Rough figures, taken from calculations and perturbed at random

Calculations on the Si<sub>Ga</sub>–N<sub>O</sub> complex in beta-gallium(III) oxide with approximate hybrid DFT (HSE06) (remark: the host may rearrange around N_O–Si_Ga(+6); N_O–Si_Ga(+6) may not be converged) yield a complex binding energy for (N<sub>O</sub>–Si<sub>Ga</sub>)<sup>6+</sup> from N<sub>O</sub><sup>4+</sup> + Si<sub>Ga</sub><sup>1+</sup> + h⁺ (energy cost of separating the pair) of -1.56 eV.